Values estimated by a neural network for materials that may not exist.

ML-r2SCAN+rVV10 with HSE06 band edges gives W at the Nb position in KCu₂NbSe₄ (Ama2) (growth conditions giving the lowest defect formation energy) (remark: further charges may be stable) a formation energy with Fermi level at valence band top (charge 0) of 0.87 eV. ML-r2SCAN with HSE06 band edges gives Te on the Se site in ordered MgSe₀.₇₅Te₀.₂₅ (P-43m) (growth conditions giving the lowest defect formation energy) (remark: further charges may be stable) a formation energy with Fermi level at valence band top (charge 0) of 0.04 eV. ML-r2SCAN with HSE06 band edges predicts that interstitial H in AgAuF₅ (P-1) (growth conditions giving the lowest defect formation energy) (remark: further charges may be stable) has a formation energy with Fermi level at valence band top (charge 0) of 0.84 eV. ML-r2SCAN+rVV10 with HSE06 band edges predicts that Sn on Sb's site in Ca5Ga2Sb6 (Pbam) (in the growth that favours it most) (remark: further charges may be stable) has a formation energy with Fermi level at valence band top (charge 0) of 0.63 eV. ML-r2SCAN with HSE06 band edges gives Nd at the Mg position in MgV₄SiO₁₂ (P-3) (growth conditions giving the lowest defect formation energy) (remark: further charges may be stable) a formation energy with Fermi level at valence band top (charge 0) of 1.91 eV. ML-r2SCAN with HSE06 band edges gives Mn at the Y position in Sr₆Y₂Al₄O₁₅ (C2) (growth conditions giving the lowest defect formation energy) (remark: further charges may be stable) a formation energy with Fermi level at valence band top (charge 0) of 1.21 eV. ML-r2SCAN+rVV10 with HSE06 band edges predicts that C on S's site in Na2CuSbS3 (P21/c) (in the growth that favours it most) (remark: further charges may be stable) has a formation energy with Fermi level at valence band top (charge 0) of 4.33 eV. ML-r2SCAN+rVV10 with HSE06 band edges predicts that the Te self-interstitial in In₄SnTe₄ (I-43m) (growth conditions giving the lowest defect formation energy) (remark: further charges may be stable) has a formation energy with Fermi level at valence band top (charge 0) of 1.74 eV. ML-r2SCAN with HSE06 band edges predicts that F on O's site in BaZr4(PO4)6 (R-3) (in the growth that favours it most) (remark: further charges may be stable) has a formation energy with Fermi level at valence band top (charge 0) of 2.14 eV. ML-r2SCAN with HSE06 band edges gives Sb at the O position in InAcO₃ (P2/c) (growth conditions giving the lowest defect formation energy) (remark: further charges may be stable) a formation energy with Fermi level at valence band top (charge 0) of 4.57 eV. ML-r2SCAN+rVV10 with HSE06 band edges predicts that Dy at the In position in Zn₃In₂Se₆ (R3) (growth conditions giving the lowest defect formation energy) (remark: further charges may be stable) has a formation energy with Fermi level at valence band top (charge 0) of 1.18 eV. ML-r2SCAN with HSE06 band edges predicts that O at the As position in IrSiAsP (P2₁) (growth conditions giving the lowest defect formation energy) (remark: further charges may be stable) has a formation energy with Fermi level at valence band top (charge 0) of 3.14 eV. ML-r2SCAN with HSE06 band edges predicts that O at the As position in ZnAs (Pbca) (growth conditions giving the lowest defect formation energy) (remark: further charges may be stable) has a formation energy with Fermi level at valence band top (charge 0) of 2.33 eV. ML-r2SCAN with HSE06 band edges predicts that C on P's site in Zn2SnSiP4 (I-4) (in the growth that favours it most) (remark: further charges may be stable) has a formation energy with Fermi level at valence band top (charge 0) of 2.97 eV. ML-r2SCAN with HSE06 band edges gives N at the O position in Ba₂AlSbO₆ (R-3) (growth conditions giving the lowest defect formation energy) (remark: further charges may be stable) a formation energy with Fermi level at valence band top (charge 0) of 3.36 eV. ML-r2SCAN+rVV10 with HSE06 band edges gives Si on As's site in CuGa2AsTe2 (I-4m2) (in the growth that favours it most) (remark: further charges may be stable) a formation energy with Fermi level at valence band top (charge 0) of 0.84 eV. ML-r2SCAN+rVV10 with HSE06 band edges predicts that Te at the Se position in HgCd₂Se₃ (Cc) (growth conditions giving the lowest defect formation energy) (remark: further charges may be stable) has a formation energy with Fermi level at valence band top (charge 0) of 0.15 eV. ML-r2SCAN with HSE06 band edges gives Al at the Ca position in Ca₂ZnO₃ (Cmc2₁) (growth conditions giving the lowest defect formation energy) (remark: further charges may be stable) a formation energy with Fermi level at valence band top (charge 0) of 1.77 eV. ML-r2SCAN with HSE06 band edges gives F at the S position in BiRhS (P2₁3) (growth conditions giving the lowest defect formation energy) (remark: further charges may be stable) a formation energy with Fermi level at valence band top (charge 0) of 1.67 eV. ML-r2SCAN with HSE06 band edges gives Si at the As position in Sr₂Zn₂As₃ (C2/m) (growth conditions giving the lowest defect formation energy) (remark: further charges may be stable) a formation energy with Fermi level at valence band top (charge 0) of 2.08 eV. ML-r2SCAN with HSE06 band edges predicts that Ce at the Sc position in ScAlTeO₆ (P-31c) (growth conditions giving the lowest defect formation energy) (remark: further charges may be stable) has a formation energy with Fermi level at valence band top (charge 0) of 1.22 eV. ML-r2SCAN with HSE06 band edges gives F at the O position in TiNb₃O₆ (R-3) (growth conditions giving the lowest defect formation energy) (remark: further charges may be stable) a formation energy with Fermi level at valence band top (charge 0) of 0.91 eV. ML-r2SCAN with HSE06 band edges gives Sn on La's site in La2SnO5 (Cmcm) (in the growth that favours it most) (remark: further charges may be stable) a formation energy with Fermi level at valence band top (charge 0) of 1.68 eV. ML-r2SCAN with HSE06 band edges gives O on Se's site in Ba2B4Se13 (P21/c) (in the growth that favours it most) (remark: further charges may be stable) a formation energy with Fermi level at valence band top (charge 0) of 1.02 eV. ML-r2SCAN with HSE06 band edges predicts that interstitial H in BaMo₄O₈(PO₄)₂ (I-42m) (growth conditions giving the lowest defect formation energy) (remark: further charges may be stable) has a formation energy with Fermi level at valence band top (charge 0) of 1.42 eV. ML-r2SCAN+rVV10 with HSE06 band edges predicts that Cr at the Cd position in CdTe (P6₃mc) (growth conditions giving the lowest defect formation energy) (remark: further charges may be stable) has a formation energy with Fermi level at valence band top (charge 0) of 0.83 eV. ML-r2SCAN with HSE06 band edges predicts that Al at the Be position in BeGa₂Te₄ (I-4) (growth conditions giving the lowest defect formation energy) (remark: further charges may be stable) has a formation energy with Fermi level at valence band top (charge 0) of 1.05 eV. ML-r2SCAN+rVV10 with HSE06 band edges gives interstitial H in HgCd₂S₃ (Cc) (growth conditions giving the lowest defect formation energy) (remark: further charges may be stable) a formation energy with Fermi level at valence band top (charge 0) of 1.64 eV. ML-r2SCAN with HSE06 band edges predicts that F at the O position in Ge(SbO₃)₂ (Pa-3) (growth conditions giving the lowest defect formation energy) (remark: further charges may be stable) has a formation energy with Fermi level at valence band top (charge 0) of 0.89 eV. ML-r2SCAN with HSE06 band edges gives the O self-interstitial in SrMo₃O₁₀ (P2₁/c) (growth conditions giving the lowest defect formation energy) (remark: further charges may be stable) a formation energy with Fermi level at valence band top (charge 0) of 2.36 eV. ML-r2SCAN with HSE06 band edges predicts that In at the Cd position in rocksalt CdO (growth conditions giving the lowest defect formation energy) (remark: further charges may be stable) has a formation energy with Fermi level at valence band top (charge 0) of -0.09 eV. ML-r2SCAN with HSE06 band edges gives Ba on Y's site in YOF (P4/nmm) (in the growth that favours it most) (remark: further charges may be stable) a formation energy with Fermi level at valence band top (charge 0) of 2.98 eV.